# Values estimated by a neural network (not calculations)

A substitutional iodine impurity at the nitrogen site in LaMg₂NbN₄ (Pmn2₁) was studied in ML-r2SCAN with HSE06 band edges (remark: further charges may be stable), where its (0/-1) thermodynamic transition level above the valence band edge equals 3.25 eV.
Within ML-DFT-HSE06, a vacant oxygen site in Mg₃BeO₄ (P4/mmm) (remark: further charges may be stable) is found to have a (+1/0) thermodynamic transition level above the valence band edge of 3.78 eV.
Within ML-DFT-r2SCAN, the YPSe₃ (101) surface (Pnma) is found to have a VBM depth below vacuum of 5.16 eV.
UAl₂Sn₂ (P3̄m1) was studied in ML-DFT-r2SCAN, where its intraband plasma energy at the r2SCAN level equals 3.25 eV.